Rough figures, taken from calculations and perturbed at random.

Approximate DFT-r2SCAN free energy of grain boundary segregation for a solid solution of oxygen in copper at a temperature of 600 K: about -1.06 eV.
In this work, the interface segregation energy with respect to a bulk-like site in GaAs for Zn substituting for Al or Ga at the Al0.5Ga0.5As/GaAs(001) interface (1.56×10¹⁴ cm⁻²) at the approximate DFT-HSE06 level is about 0.03 eV.
This section concerns substitutional C on the Si site complexed with the K interstitial in α-quartz SiO2, whose pairing energy for neutral pair from neutral constituents (positive if bound) in approximate DFT-HSE06 is about 2.6 eV.
Approximate r2SCAN+rVV10 with HSE06 band edges predicts the p-type Schottky barrier height for monolayer SnSe on Mg(10-10) (remark: this method failed a lab check: a barrier's change between two contacts, against spectra) to be 1.6 eV.
Checked the approximate DFT-r2SCAN interface segregation energy with respect to a bulk-like site in GaAs for interstitial F at the In0.25Ga0.75As/GaAs(001) interface (0.78×10¹⁴ cm⁻²) and got about -0.2 eV.
Evaluating the (0/-) level relative to the valence band maximum for substitutional Zr on the Al site complexed with the Al vacancy in wurtzite AlN (P6_3mc) with approximate DFT-r2SCAN gives about 1.60 eV.
Question: For interstitial Zn diffusion in YOF (R-3m, rhombohedral, 2+ charge state), what is the 2D migration barrier in the (0 0 1) plane in approximate DFT-HSE06? Answer: 1.8 eV.
Q: What is the approximate r2SCAN (Ansatz, on VASP's structure) change in electron Schottky barrier height for As for Si in plane 4 (site 1, with 4 Si as neighbours) at a contact of amorphous Co0.50Si0.50 on Si, sample 1? A: about -0.5 eV.
Approximate DFT-HSE06 | a vacancy of O next to interstitial H in cubic Sc2O3 (Ia-3) (remark: the atom fills the vacancy) | (+/0) level relative to the valence band maximum | 5.1 eV
The predicted segregation energy per defect for a (10-11) grain boundary in Ru with O for its tight atom, using approximate r2SCAN (VASP, on a learned potential's structure, grain ang: 16, mesh ang: 32, relaxed ang: 10), is -1.46 eV.
Applied to the Ge/Si(110) interface, approximate DFT-HSE06 gives the valence-band edge of Ge above that of Si as 0.63 eV.
Approximate r2SCAN+rVV10 with HSE06 band edges p-type Schottky barrier height for the hafnium ditelluride/single-layer hafnium disulfide junction (remark: this method failed a lab check: a barrier's change between two contacts, against spectra): about 2.0 eV.
